Surrogate-model predictions

monoclinic HfO2 [P21/c, no. 14], Zr_Hf-Be_Hf associate | ML-hybrid DFT (HSE06) (remark: shallow levels aren't counted) | transition level (2-/0) below E_c 4.29 eV
zinc blende ZnTe, interstitial antimony (Sb_i) diffusion, 1- charge state | ML-predicted DFT (r2SCAN) | migration barrier 0.81 eV
zinc-blende GaP [F-43m], Zn on Ga's site next to interstitial O | ML-predicted hybrid DFT (HSE06) | E_b (energy cost of separating the pair) for (Zn_Ga–O_i)^{1-} formed from Zn_Ga^{1-} + O_i^{0} 0.03 eV
m-ZrO2, P_Zr-Mg_Zr associate | ML-hybrid DFT (HSE06) (remark: shallow levels aren't counted) | transition level (3-/1-) above E_v 4.46 eV
w-AlN, Ni_i-Hf_Al associate | ML-hybrid DFT (HSE06) | E_b (energy cost of separating the pair) for neutral defects 0.77 eV
zinc blende GaAs, defect pair of an interstitial vanadium atom and a sulfur atom occupying an arsenic lattice site | ML-estimated hybrid DFT (HSE06) | E_b (energy cost of separating the pair) for (S_As–vanadium_i)^{2+} formed from S_As^{1+} + vanadium_i^{1+} -0.21 eV
cubic BAs [F-43m, no. 216], Ti_B-Fe_B associate | ML-predicted hybrid DFT (HSE06) | E_b (energy cost of separating the pair) for (Fe_B–Ti_B)^{1-} formed from Fe_B^{1-} + Ti_B^{0} 0.23 eV
indium gallium zinc oxide (InGaZnO4) [P2/m, no. 10], Cr_i-Al_In associate, an ordered alloy | ML-estimated hybrid DFT (HSE06) | E_b (energy cost of separating the pair) for (Al_In–Cr_i)^{2+} formed from Al_In^{0} + Cr_i^{2+} 0.45 eV
rutile GeO2, diffusion of the C_O-V_O complex, 2+ charge state | surrogate DFT (r2SCAN) | migration barrier 2.58 eV
4H-SiC, C_i-Ti_Si associate | ML-estimated hybrid DFT (HSE06) (remark: shallow levels aren't counted) | acceptor level (1-/0) below E_c 0.92 eV
alpha-Al2O3 [R-3c], Be on Al's site next to O on Al's site | ML-estimated hybrid DFT (HSE06) | E_b (energy cost of separating the pair) for Fermi level in the middle of the gap 0.56 eV
MgO [Fm-3m], Li on Mg's site next to interstitial Co | surrogate hybrid DFT (HSE06) (remark: shallow levels aren't counted) | donor level (0/1+) above E_v 3.59 eV
wurtzite GaN [P63mc, no. 186], W_Ga-Fe_Ga associate | estimated hybrid DFT (HSE06) (remark: shallow levels aren't counted) | double donor level (1+/2+) below E_c 1.36 eV
bixbyite Sc2O3, defect pair of an interstitial vanadium atom and an aluminum atom occupying a scandium lattice site | surrogate hybrid DFT (HSE06) | E_b (energy cost of separating the pair) for (Al_Sc–vanadium_i)^{1-} formed from Al_Sc^{0} + vanadium_i^{1-} 0.75 eV
hexagonal BN, diffusion of the Se_N-V_N complex, 2- charge state | estimated DFT (r2SCAN) | migration barrier 5.76 eV
anatase (TiO2), Mn_i-B_Ti associate | estimated hybrid DFT (HSE06) (remark: shallow levels aren't counted) | donor level (0/1+) above E_v 3.06 eV
2H-MoS2, V_S-Mn_Mo associate | ML-predicted hybrid DFT (HSE06) (remark: shallow levels aren't counted) | acceptor level (1-/0) above E_v 0.62 eV
orthorhombic NiSi, diffusion of the I_Si-V_Si complex | ML-estimated DFT (r2SCAN) | migration barrier 1.9 eV
alpha-quartz SiO2 [P3221, no. 154], Ga_Si-Ca_Si associate | ML-predicted hybrid DFT (HSE06) | E_b (energy cost of separating the pair) for (Ca_Si–Ga_Si)^{3-} formed from Ca_Si^{2-} + Ga_Si^{1-} -1.95 eV
bixbyite In2O3, Zr_In-Ba_In associate | ML-predicted hybrid DFT (HSE06) (remark: shallow levels aren't counted) | donor level (0/1+) above E_v 0.51 eV
ordered Hf0.5Zr0.5O2 [Pc, no. 7], N_i-Si_Hf associate, an ordered alloy | ML-hybrid DFT (HSE06) | E_b (energy cost of separating the pair) for (Si_Hf–N_i)^{2+} formed from Si_Hf^{0} + N_i^{2+} 1.71 eV
WSe2 [P63/mmc], Ti migration by the interstitial mechanism, bulk 2H, charge +1 | estimated hybrid DFT (HSE06) | migration barrier 1.55 eV
diamond-cubic Ge [Fd-3m, no. 227], O_i-S_Ge associate | surrogate hybrid DFT (HSE06) | E_b (energy cost of separating the pair) for Fermi level at the conduction band minimum 0.62 eV
monoclinic Ga2O3, O_i-S_O associate | ML-estimated hybrid DFT (HSE06) | E_b (energy cost of separating the pair) for Fermi level at the conduction band minimum 0.48 eV